Estimates, from a fitted model

# ML-estimated bulk modulus K [GPa]; ML-estimated Debye characteristic temperature [K]; ML-estimated polycrystalline Young's modulus [GPa]; ML-estimated highest phonon frequency [cm⁻¹]; ML-estimated formation energy [eV/atom]
CoSn5Ce is 76 236 98 213 -0.41
GeIr3 is 303 276 279 251 -0.18
RuHfN is 278 384 353 567 -1.18
Ca3MoP2O11 is 83 466 105 1162 -2.92
Ru12Y2As7 (P-6) is 194 357 224 318 -0.46
MoInZrSn is 120 267 150 240 -0.36
Na1.98K0.02IrO3 is 94 359 101 584 -1.43
SiMoPbO6 is 71 323 89 1125 -2.19
VFeGa is 160 433 190 308 -0.25
SnPdBa (Pnma) is 53 189 56 167 -0.81
LaB2N2 (P4/mbm) is 140 568 236 1523 -1.27
Sc0.32Zr0.1F3.68 is 10.4 217 17.9 931 -1.70
In3Hf3N7 is 187 409 247 694 -1.01
FeBa2H6 is 42.4 304 63 1627 -0.53
Ho0.5Tb0.5 is 40.5 172 59 123 -0.07
BaCaFP is 45.2 297 65 307 -2.40